# Learned estimates of DFT results for materials that may not exist (not simulated directly)

ML-r2SCAN with hybrid band edges predicts that amorphous Tm0.7Al0.3O1.29N0.14 on monolayer MoS2 (remark: a learned potential made the glass; this method failed a lab check; 4f levels left out) has an electron barrier height of 3.0 eV.

ML-HSE06+SOC gives the InGaAs (31.25% In)–AlAsSb (75% Sb) heterointerface, pseudomorphic on GaSb(001) (remark: this method failed a lab check) an E_c(second layer) - E_c(first layer) of 1.2 eV.

ML-r2SCAN gives a dilute Te solute in Cu (Fm-3m) an enthalpy of solution from the pure element of 1.3 eV.

ML-r2SCAN predicts that amorphous W82Ni18 (remark: a learned potential made the glass) has a mass density (ρ) of 16.6 g/cm3.

ML-HSE06+SOC gives the InGaSb (25% In)–InAlSb (12.5% In) heterointerface, pseudomorphic on InP(001) (remark: this method failed a lab check) an E_c(second layer) - E_c(first layer) of 0.1 eV.

ML-r2SCAN gives a neutral Si vacancy (V_Si) in Sr₄ZnGaSi₅ (strontium zinc gallium silicide) (P4₂/nmc, tetragonal) (Si-rich) a formation energy of 1.1 eV.

ML-HSE06+SOC predicts that In0.25Al0.75As/AlAs0.1875P0.5625Sb0.25 on In0.5625Ga0.4375P(110) (remark: this method failed a lab check) has an E_c(second layer) - E_c(first layer) of -0.2 eV.

ML-r2SCAN+rVV10 with HSE06 band edges predicts that a MgF₂ (101) [P4₂/mnm]/SrBr₂ (001) [P4/n] junction has an E_v(film) - E_v(substrate) of -3.4 eV.